Estimates for ideal, clean interfaces

[ML-r2SCAN+rVV10] Pd(111)/Sr-terminated SrZrO3(010) interface (remark: this method failed a lab check: a work of adhesion's change between two substrates): work of separation = 1.2 J/m²
[ML-r2SCAN+rVV10] ScTe(10-10) on a Hf5Ge3(0001) substrate: work of separation = 1.4 J/m²
[ML-r2SCAN+rVV10] B6As(10-11) on an OsAl2(101) substrate: work of separation = 3.5 J/m²
[ML-r2SCAN+rVV10] Sc3InN(110) on a Hf2Si(001) substrate: work of separation = 2.3 J/m²
[ML-r2SCAN+rVV10] Ti(0001) on a CaSnF6(01-12) substrate (remark: this method failed a lab check: work of separation): work of separation = 3.8 J/m²
[ML-r2SCAN+rVV10] LuS(100) on an YIr2(111) substrate: work of separation = 2.4 J/m²
[ML-r2SCAN+rVV10] PbZrO3(001) on a ThOTe(001) substrate: work of separation = 0.5 J/m²
[ML-r2SCAN+rVV10] Tl(10-11) on a CdO(100) substrate (remark: this method failed a lab check: work of separation): work of separation = 0.8 J/m²